| formula | symmetry | system | theory | remark | result |
|---|---|---|---|---|---|
| junction between β-(AlxGa1−x)2O3 (x = 0.75) and β-Ga2O3, (−201) orientation, at the in-plane lattice constant of β-Al0.25In0.25Ga1.5O3 | - | - | an ML model of a dielectric-dependent hybrid + SOC | this method failed a lab check | ΔE_c (β-Ga2O3 relative to β-Al1.5Ga0.5O3) -1.2 eV |
| As46Se54 glass | - | - | an ML model of a learned potential | - | specific mass 4.3 g/cc |
| NbC/GaAs(001) metal-semiconductor junction | - | - | ML-DFT-r2SCAN | - | interface energy E_int 0.8 J m⁻² |
| Au2Cd2Al4HoBa2 | No. 12 | - | ML-DFT-r2SCAN | - | plasma energy ħω_p 3.3 eV |
| TiN(001)/SrHfO3(001) | - | - | ML-r2SCAN+rVV10 with HSE06 band edges | - | Schottky barrier to the conduction band 1.3 eV |
| La2O3(0001) [P-3m1] with an AgCoO2(0001) [P63/mmc] overlayer | - | - | ML-r2SCAN+rVV10 | this method failed a lab check | work of separation per unit area 1.2 J m⁻² |
| junction between β-Ga2O3 and β-(InxGa1−x)2O3 (x = 0.25), (001) orientation, at the in-plane lattice constant of β-Al0.5Ga1.5O3 | - | - | an ML model of a dielectric-dependent hybrid + SOC | this method failed a lab check | ΔE_c (β-In0.5Ga1.5O3 relative to β-Ga2O3) -0.4 eV |
| K8Te3SO16 | No. 64 | oxygen vacancy migration, ion charge: -2, path: the easiest | ML-r2SCAN on a learned potential's paths | - | migration barrier 0.6 eV |
| TlSc16Lu7Nd8O48 | No. 11 | - | ML-DFT-r2SCAN | - | effective mass of holes 4 m0 |
| SnK2AsH | No. 11 | - | ML-DFT-HSE06 | - | estimated energy band gap 1.2 eV |
| BaAgSb(0001) [P63/mmc] with a SrTiN2(001) [P4/nmm] overlayer | - | - | ML-r2SCAN+rVV10 | this method failed a lab check | work of separation per unit area 0.6 J m⁻² |
| In21Ge39Te40 glass | - | - | ML-r2SCAN+rVV10 | a learned potential made the glass | gravimetric density 5.7 g/cc |
| BeK2Se2 | No. 72 | - | ML-DFT-HSE06 | - | high-frequency dielectric constant 3.8 |
| NiS(11-20) [R3m] with a TiC(100) [Fm-3m] overlayer | - | - | ML-r2SCAN+rVV10 | this method failed a lab check | work of separation per unit area 1.4 J m⁻² |
| HfLiNaFr2O4(102) surface | No. 2 | - | ML-DFT-r2SCAN | - | surface energy 0.4 J m⁻² |
| Sn4RhSr | No. 63 | - | ML-DFT-PBEsol | - | E_form -0.5 eV per atom |